Estimates, from a fitted model

Product: Hf0.6Y0.4O1.9
ML-estimated high-frequency dielectric constant: 4.31